These calculated values have been blurred a little, so none is exact.

For a nearest-neighbor Li(Ga)–H(i) pair in β-gallium oxide (C2/m, monoclinic), the E_bind for (Li(Ga)–H(i))^{-1} from Li(Ga)^{-2} + H(i)^{+1} (energy cost of separating the pair) at the approximate PBE0 level of theory is about 1.55 eV.
Based on approximate r2SCAN meta-GGA, the segregation energy at the most favourable site for Cu with Ga in solid solution (550 K) is estimated at -0.35 eV.
With approximate HSE06 hybrid DFT, the band offset shift (GaP − Si) for GaP on Si(001) with Ge incorporated on Si sites at the interface (1.69×10¹⁴ atoms/cm²) is -0.02 eV.
The approximate r2SCAN meta-GGA value of the migration energy (E_m) for three-dimensional transport for migration of the H interstitial in tetragonal zirconia (P4_2/nmc, tetragonal, +1 charge state) is about 0.03 eV.
Using approximate r2SCAN meta-GGA, we find that the metastable transition level ε(-1/-2) measured from the VBM for a nearest-neighbor Al(Si)–P(Si) pair in zirconium silicate (ZrSiO4) (I4_1/amd, tetragonal) is 4.93 eV.
We report the approximate HSE06 hybrid DFT transition level ε(0/-1) measured down from the CBM for C on Al's site next to Ca on Al's site in α-Al2O3 (R-3c) as 2.77 eV.
For reference, the approximate HSE06 hybrid DFT E_bind for neutral defects (energy cost of separating the pair) for Ge on Al's site next to a vacancy of Al in α-Al2O3 (R-3c) (remark: Ge_Al–v_Al can rearrange into a lower defect; v_Al can rearrange into a lower defect) is 5.29 eV.
Entry for Va(Ti)-mediated Co(Ti) diffusion in hcp titanium (P6_3/mmc, hexagonal) (remark: The search reached its limit of time before it had tried every likely hop, so a lower path is likelier than usual): approximate r2SCAN meta-GGA formation energy of a vacancy = about 2.5 eV.
In approximate HSE06 hybrid DFT, the metastable transition level ε(+4/+3) measured down from the CBM associated with S on O's site in β-Ga2O3 (C2/m) (remark: S_O(+4) may not be converged; the host may rearrange around S_O(+4)) is 2.22 eV.
In approximate HSE06 + SOC, the segregation energy E_seg from the bulk associated with silicon contacted by amorphous Pt0.50Si0.50 (sample 1) with Sb in place of Si at site 2 of plane 4 (4 neighboring Si atoms) is -0.97 eV.
At the approximate r2SCAN meta-GGA level, the segregation energy E_seg from the Si0.5Ge0.5 interior for Si0.5Ge0.5 on (110) Si with In substitution for either Ge or Si at the interface (0.6×10¹⁴ atoms/cm²) (remark: the alloy is an ordered stand-in) is about 0.08 eV.
If approximate r2SCAN+rVV10 with HSE06 band edges is used for HfS2 on WSTe (remark: unreliable, as it has next to no gap; this method failed a lab check: barrier for holes), the resulting barrier height for holes going from WSTe to HfS2 is about 1.77 eV.
According to approximate r2SCAN (Ansatz, on a learned potential's structure, mesh ang: 32), the mean segregation energy ΔE_seg per point defect for a Σ17(410) grain boundary in Cu with S in hole 1 and O for its roomy atom equals -0.8 eV.
If you need the transition level ε(+1/0) measured down from the CBM for Si on Zr's site next to Si on Zr's site in monoclinic ZrO2 (P21/c), approximate HSE06 hybrid DFT gives about 4.36 eV.
For the E_bind for neutral defects (energy cost of separating the pair) of F on O's site next to N on O's site in monoclinic ZrO2 (P21/c), approximate HSE06 hybrid DFT yields about 3.66 eV.
With the approximate HSE06 hybrid DFT functional, the energy of the highest saddle point for an impurity jump for Va(O)-mediated N(O) diffusion in rutile tin dioxide (P4_2/mnm, tetragonal, +1 charge state) works out to 2.34 eV.
According to approximate HSE06 hybrid DFT, the E_bind for neutral defects (energy cost of separating the pair) for a nearest-neighbor C(O)–Ga(Si) pair in low quartz (silica) (remark: C_O–Ga_Si can rearrange into a lower defect) equals 2.99 eV.
Approximate HSE06 hybrid DFT transition level ε(0/-1) measured from the VBM for a nearest-neighbor C(Si)–In(Si) pair in diamond cubic silicon (Fd-3m, cubic): about 0.22 eV.
